Estimates, from a fitted model

# ML-estimated band gap [electron volts]
TaAg0.3Cu2.7S4 = 2.75
MgAl2Se4 = 3.46
Si0.05Mn0.95Ga2Cl8 = 4.86
Ba0.98Sr0.02F2 = 10.49
BaZn1.7Mg0.3P2 = 0.95
Sn2SbS0.8Se1.2I3 = 1.55
Ge0.8Mn0.2Sb6Te10 = 0.33
Cu0.635Ga0.6138In0.0062Ge0.375S2 (No. 122) = 2.34